Estimated by a model fitted to DFT

crystal & theory & remark & work of separation [J/m²] \\
\hline
VNi$_{3}$(101) [I4/mmm] deposited on TeO$_{3}$(0001) [R$\bar{3}$c] & estimated r2SCAN+rVV10 & this method failed a lab check: work of separation & 6.23 \\
P63/mmc Cd(10-10) on R3m RbIO3(11-20) & estimated r2SCAN+rVV10 & this method failed a lab check: work of separation & 0.49 \\